Surrogate-model predictions for known or invented materials:

Formula, Space group, Functional, Remark, Result
Mn2V11Ge4C5, R3, ML-r2SCAN, -, optical absorption per unit volume of a small spherical particle in water between 700 and 1350 nm 4.4 μm²/μm³
Na₂TiCl₆ (sodium hexachlorotitanate), Fm-3m, ML-r2SCAN+rVV10 shifted to the HSE06 gap, -, refractive index in the long-wavelength limit 1.9
MgCdTeSe, F-43m, ML-r2SCAN+rVV10 and r2SCAN, -, longitudinal piezoelectric g constant maximised over direction 56 mV m/N
NiAl(110) coating on Sn-terminated SrSnO₃(010) (orthorhombic perovskite structure), -, ML-r2SCAN+rVV10, this method failed a lab check, work of adhesion W_ad (at most 2γ_metal) 2.0 J m⁻²